Neural-network predictions for real and hypothetical materials (not simulated directly):

With an ML model of the study of a defect (r²SCAN, against HSE06's band edges, with one trapped carrier's self-interaction removed), we obtain for a substitutional cobalt impurity at the nickel site in Ni<sub>2</sub>SiO<sub>4</sub> (Pbca, #61) (remark: further charges may be stable) a defect formation energy E<sub>f</sub> (E<sub>F</sub> at midgap, most favorable chemical potentials) of 0.4 eV.

With ML-r²SCAN+rVV10 with HSE06 band edges, we obtain for a substitutional aluminum impurity at the silicon site in Cu<sub>2</sub>SiTe<sub>3</sub> (Cc, #9) (in the growth that favours it most) (remark: further charges may be stable) a defect formation energy at mid-gap of -0.2 eV.

With an ML model of the study of a defect (r²SCAN, against HSE06's band edges), we obtain for the nitrogen interstitial in CuGaOS (P2<sub>1</sub>/c, #14) (remark: further charges may be stable) a defect formation energy E<sub>f</sub> (E<sub>F</sub> at midgap, most favorable chemical potentials) of 3.6 eV.

With ML-r²SCAN with HSE06 band edges, we obtain for a substitutional selenium impurity at the phosphorus site in RuP<sub>2</sub> (Pnnm, #58) (in the growth that favours it most) (remark: further charges may be stable) a defect formation energy at mid-gap of 0.2 eV.

Calculations on As on S's site in Ge2Se3S (Cm) (in the growth that favours it most) with ML-r²SCAN+rVV10 with HSE06 band edges (remark: further charges may be stable) yield a defect formation energy at mid-gap of 1.1 eV.

With ML-r²SCAN with HSE06 band edges, we obtain for an arsenic vacancy defect in Li<sub>3</sub>MgFe<sub>4</sub>As<sub>4</sub> (Pmm2, #25) (in the growth that favours it most) (remark: further charges may be stable) a defect formation energy at mid-gap of 2.2 eV.

Calculations on a substitutional zirconium impurity at the lanthanum site in layered perovskite BaLa<sub>2</sub>In<sub>2</sub>O<sub>7</sub> (in the growth that favours it most) with ML-r²SCAN with HSE06 band edges (remark: further charges may be stable) yield a defect formation energy at mid-gap of 0.9 eV.

Calculations on the chlorine interstitial in Sr<sub>4</sub>Sn<sub>4</sub>O<sub>11</sub> (P1, #1) with an ML model of the study of a defect (r²SCAN, against HSE06's band edges) (remark: further charges may be stable) yield a defect formation energy E<sub>f</sub> (E<sub>F</sub> at midgap, most favorable chemical potentials) of 3.5 eV.

Calculations on a substitutional chlorine impurity at the sulfur site in CaS (Fm-3m, #225) (in the growth that favours it most) with ML-r²SCAN+rVV10 with HSE06 band edges (remark: further charges may be stable) yield a defect formation energy at mid-gap of -1.3 eV.

Calculations on the argon interstitial in HfZrO<sub>4</sub> (P2<sub>1</sub>2<sub>1</sub>2, #18) with an ML model of the study of a defect (r²SCAN, against HSE06's band edges) (remark: further charges may be stable) yield a defect formation energy E<sub>f</sub> (E<sub>F</sub> at midgap, most favorable chemical potentials) of 6.4 eV.

With ML-r²SCAN+rVV10 with HSE06 band edges, we obtain for the lithium interstitial in Ca<sub>4</sub>SeS<sub>3</sub> (P4/mmm, #123) (in the growth that favours it most) (remark: further charges may be stable) a defect formation energy at mid-gap of -0.3 eV.

Calculations on a substitutional cadmium impurity at the silver site in La<sub>3</sub>AgIn<sub>2</sub>S<sub>8</sub> (I-42d, #122) (in the growth that favours it most) with ML-r²SCAN with HSE06 band edges (remark: further charges may be stable) yield a defect formation energy at mid-gap of 0.2 eV.

Calculations on a substitutional niobium impurity at the hafnium site in Ag<sub>3</sub>HfF<sub>7</sub> (Cm, #8) (in the growth that favours it most) with ML-r²SCAN with HSE06 band edges (remark: further charges may be stable) yield a defect formation energy at mid-gap of 1.3 eV.

Calculations on a substitutional nitrogen impurity at the oxygen site in SiO<sub>2</sub> (C2/c, #15) with an ML model of the study of a defect (r²SCAN, against HSE06's band edges) (remark: further charges may be stable) yield a defect formation energy E<sub>f</sub> (E<sub>F</sub> at midgap, most favorable chemical potentials) of 2.3 eV.

With ML-r²SCAN with HSE06 band edges, we obtain for a copper vacancy defect in AgCuAl<sub>2</sub>O<sub>4</sub> (P-6m2, #187) (in the growth that favours it most) (remark: further charges may be stable) a defect formation energy at mid-gap of 0.5 eV.

Calculations on Fe on Al's site in Al2GeTe (I-42d) with an ML model of the study of a defect (r²SCAN+rVV10, against HSE06's band edges) (remark: further charges may be stable) yield a defect formation energy E<sub>f</sub> (E<sub>F</sub> at midgap, most favorable chemical potentials) of 2.5 eV.

With ML-r²SCAN+rVV10 with HSE06 band edges, we obtain for a substitutional bromine impurity at the oxygen site in PtO<sub>2</sub> (R-3m, #166) (in the growth that favours it most) (remark: further charges may be stable) a defect formation energy at mid-gap of 2.9 eV.

With ML-r²SCAN+rVV10 with HSE06 band edges, we obtain for a substitutional niobium impurity at the titanium site in TiS<sub>2</sub> (P-3m1, #164) (in the growth that favours it most) (remark: further charges may be stable) a defect formation energy at mid-gap of 0.3 eV.

With ML-r²SCAN with HSE06 band edges, we obtain for a substitutional oxygen impurity at the sulfur site in Ag<sub>3</sub>AsS<sub>4</sub> (Pmn2<sub>1</sub>, #31) (in the growth that favours it most) (remark: further charges may be stable) a defect formation energy at mid-gap of 0.4 eV.

Calculations on Mo on Ge's site in BeGeAsP (Cc) with an ML model of the study of a defect (r²SCAN, against HSE06's band edges) (remark: further charges may be stable) yield a defect formation energy E<sub>f</sub> (E<sub>F</sub> at midgap, most favorable chemical potentials) of 2.6 eV.

Calculations on a substitutional nitrogen impurity at the oxygen site in ZrO<sub>2</sub> (P3<sub>2</sub>21, #154) (in the growth that favours it most) with ML-r²SCAN with HSE06 band edges (remark: further charges may be stable) yield a defect formation energy at mid-gap of 1.7 eV.

With ML-r²SCAN with HSE06 band edges, we obtain for antisite barium on the hafnium sublattice in BaHfN<sub>2</sub> (P4/nmm, #129) (in the growth that favours it most) (remark: further charges may be stable) a defect formation energy at mid-gap of 3.1 eV.

With an ML model of the study of a defect (r²SCAN+rVV10, against HSE06's band edges, with one trapped carrier's self-interaction removed), we obtain for a substitutional iron impurity at the carbon site in KTlCS<sub>3</sub> (Cc, #9) (remark: further charges may be stable) a defect formation energy E<sub>f</sub> (E<sub>F</sub> at midgap, most favorable chemical potentials) of 0.8 eV.

With an ML model of the study of a defect (r²SCAN+rVV10, against HSE06's band edges), we obtain for a substitutional chlorine impurity at the selenium site in Tl<sub>3</sub>LaCe<sub>2</sub>Se<sub>6</sub> (C2/m, #12) (remark: further charges may be stable) a defect formation energy E<sub>f</sub> (E<sub>F</sub> at midgap, most favorable chemical potentials) of 0.9 eV.

With an ML model of the study of a defect (r²SCAN+rVV10, against HSE06's band edges), we obtain for the hydrogen interstitial in Tl<sub>3</sub>SbBr<sub>6</sub> (P2<sub>1</sub>/c, #14) (remark: further charges may be stable) a defect formation energy E<sub>f</sub> (E<sub>F</sub> at midgap, most favorable chemical potentials) of 1.5 eV.

With an ML model of the study of a defect (r²SCAN+rVV10, against HSE06's band edges), we obtain for the hydrogen interstitial in Sn<sub>2</sub>S<sub>3</sub> (Pnma, #62) (remark: further charges may be stable) a defect formation energy E<sub>f</sub> (E<sub>F</sub> at midgap, most favorable chemical potentials) of 1.1 eV.

With an ML model of the study of a defect (r²SCAN+rVV10, against HSE06's band edges, with one trapped carrier's self-interaction removed), we obtain for the hydrogen interstitial in Cs<sub>2</sub>PdTe<sub>2</sub> (Immm, #71) (remark: further charges may be stable) a defect formation energy E<sub>f</sub> (E<sub>F</sub> at midgap, most favorable chemical potentials) of 1.7 eV.

Calculations on S on Zn's site in CaZn3S4 (P-421m) (in the growth that favours it most) with ML-r²SCAN with HSE06 band edges (remark: further charges may be stable) yield a defect formation energy at mid-gap of 1.7 eV.

With ML-r²SCAN+rVV10 with HSE06 band edges, we obtain for a substitutional bromine impurity at the sulfur site in GeS<sub>2</sub> (P4<sub>2</sub>/nmc, #137) (in the growth that favours it most) (remark: further charges may be stable) a defect formation energy at mid-gap of 1.4 eV.

With ML-r²SCAN with HSE06 band edges, we obtain for Br on Se's site in Cs3Ni2Se4 (P21/m) (in the growth that favours it most) (remark: further charges may be stable) a defect formation energy at mid-gap of 1.1 eV.

Calculations on In on Cd's site in CdSe (F-43m) (in the growth that favours it most) with ML-r²SCAN with HSE06 band edges (remark: further charges may be stable) yield a defect formation energy at mid-gap of -0.5 eV.

Calculations on a substitutional silicon impurity at the gallium site in AgGaSe<sub>2</sub> (I-42d, #122) (in the growth that favours it most) with ML-r²SCAN+rVV10 with HSE06 band edges (remark: further charges may be stable) yield a defect formation energy at mid-gap of 0.4 eV.